{"formula": "C₁₄H₁₀FNO₃S", "sg": "P1̄", "xc": "ML-r2SCAN+rVV10 shifted to the HSE06 gap", "onset of direct absorption at 1 per μm [eV]": 4.1}
{"formula": "Gd1 Nd1 O2 Te1", "sg": "P2₁/m", "xc": "ML-r2SCAN shifted to the HSE06 gap", "onset of direct absorption at 1 per μm [eV]": 3.1}
{"formula": "C₆H₆TlBF₄N₄", "sg": "Pc", "xc": "ML-r2SCAN+rVV10 shifted to the HSE06 gap", "onset of direct absorption at 1 per μm [eV]": 5.1}
{"formula": "F22 Kr1 Nb4", "sg": "P1̄", "xc": "ML-r2SCAN+rVV10 shifted to the HSE06 gap", "onset of direct absorption at 1 per μm [eV]": 5.8}
{"formula": "O11 Te4 Y2", "sg": "P4̄2m", "xc": "ML-r2SCAN shifted to the HSE06 gap", "onset of direct absorption at 1 per μm [eV]": 4.6}
{"formula": "B1 La3 O3 S3", "sg": "P1̄", "xc": "ML-r2SCAN shifted to the HSE06 gap", "onset of direct absorption at 1 per μm [eV]": 3.2}
{"formula": "Cl2 I1 K3", "sg": "P3̄m1", "xc": "ML-r2SCAN shifted to the HSE06 gap + SOC", "onset of direct absorption at 1 per μm [eV]": 4.9}
{"formula": "Ba15Ca2Se7F22", "sg": "I4/mmm", "xc": "ML-r2SCAN shifted to the HSE06 gap", "onset of direct absorption at 1 per μm [eV]": 3.1}
{"formula": "ordered Cs₀.₅K₀.₅SbC₂O₆", "sg": "P1̄", "xc": "ML-r2SCAN shifted to the HSE06 gap", "onset of direct absorption at 1 per μm [eV]": 5.3}
{"formula": "Br1 Cl3 H4 N8 Sr16", "sg": "R3̄m", "xc": "ML-r2SCAN+rVV10 shifted to the HSE06 gap", "onset of direct absorption at 1 per μm [eV]": 2.9}
{"formula": "ScH3Ru2W2O13", "sg": "C2/m", "xc": "ML-r2SCAN+rVV10 shifted to the HSE06 gap", "onset of direct absorption at 1 per μm [eV]": 2.2}
{"formula": "Bi1 S6 Sr2 Ta1", "sg": "C2/m", "xc": "ML-r2SCAN+rVV10 shifted to the HSE06 gap", "onset of direct absorption at 1 per μm [eV]": 1.7}
{"formula": "C15H18O3Se", "sg": "P21", "xc": "ML-r2SCAN+rVV10 shifted to the HSE06 gap", "onset of direct absorption at 1 per μm [eV]": 4.5}
{"formula": "C₅H₄ClNO₂", "sg": "P2₁/c", "xc": "ML-r2SCAN+rVV10 shifted to the HSE06 gap", "onset of direct absorption at 1 per μm [eV]": 3.5}
{"formula": "O8 P2 Pb3", "sg": "P2₁/c", "xc": "ML-r2SCAN shifted to the HSE06 gap", "onset of direct absorption at 1 per μm [eV]": 5.1}
{"formula": "Hf2Ni2InBi", "sg": "I-42d", "xc": "ML-r2SCAN shifted to the HSE06 gap", "onset of direct absorption at 1 per μm [eV]": 0.9}
{"formula": "C6H15AgF6N3P", "sg": "P-1", "xc": "ML-r2SCAN+rVV10 shifted to the HSE06 gap", "onset of direct absorption at 1 per μm [eV]": 5.7}
{"formula": "La2MnCa2O8(OH)", "sg": "P-1", "xc": "ML-r2SCAN+U shifted to the HSE06 gap", "onset of direct absorption at 1 per μm [eV]": 2.7}
{"formula": "lanthanum formate", "sg": "R3m", "xc": "ML-r2SCAN shifted to the HSE06 gap", "onset of direct absorption at 1 per μm [eV]": 6.3}
{"formula": "Pb8MnGe6O21", "sg": "R-3c", "xc": "ML-r2SCAN+U shifted to the HSE06 gap", "onset of direct absorption at 1 per μm [eV]": 4.0}
{"formula": "O19 Pb2 Sb6", "sg": "P6₃/mcm", "xc": "ML-r2SCAN shifted to the HSE06 gap", "onset of direct absorption at 1 per μm [eV]": 2.5}
{"formula": "Cd2NiIrO6", "sg": "C2/m", "xc": "ML-r2SCAN+U shifted to the HSE06 gap", "onset of direct absorption at 1 per μm [eV]": 1.5}
{"formula": "Mg(BrO3)2·H2O", "sg": "P21/c", "xc": "ML-r2SCAN shifted to the HSE06 gap", "onset of direct absorption at 1 per μm [eV]": 6.3}
{"formula": "In1 La1 O2 Se1", "sg": "P2₁/m", "xc": "ML-r2SCAN shifted to the HSE06 gap", "onset of direct absorption at 1 per μm [eV]": 3.0}
{"formula": "Cu1 F6 Li2 Pa1 Sb1", "sg": "Cc", "xc": "ML-r2SCAN shifted to the HSE06 gap", "onset of direct absorption at 1 per μm [eV]": 1.8}
{"formula": "AgGaO2", "sg": "I41/amd", "xc": "ML-r2SCAN shifted to the HSE06 gap", "onset of direct absorption at 1 per μm [eV]": 2.9}
{"formula": "ordered Sr₀.₅Ca₀.₅Zr₀.₂Ti₀.₈O₃", "sg": "Pm", "xc": "ML-r2SCAN shifted to the HSE06 gap", "onset of direct absorption at 1 per μm [eV]": 4.1}
{"formula": "Ce1 Rb1 Te4", "sg": "P4/nbm", "xc": "ML-r2SCAN+rVV10 shifted to the HSE06 gap", "onset of direct absorption at 1 per μm [eV]": 2.1}
{"formula": "Ag1 F2 Mo1 O4 P1", "sg": "C2", "xc": "ML-r2SCAN+U shifted to the HSE06 gap", "onset of direct absorption at 1 per μm [eV]": 2.3}
{"formula": "Cd4 K1 P1 Se2", "sg": "P3̄m1", "xc": "ML-r2SCAN shifted to the HSE06 gap", "onset of direct absorption at 1 per μm [eV]": 1.0}
{"formula": "K2 O8 Sn1 W2", "sg": "P4bm", "xc": "ML-r2SCAN+U shifted to the HSE06 gap", "onset of direct absorption at 1 per μm [eV]": 3.7}
{"formula": "RbKPbSnBr2Cl4", "sg": "P21/m", "xc": "ML-r2SCAN+rVV10 shifted to the HSE06 gap", "onset of direct absorption at 1 per μm [eV]": 3.6}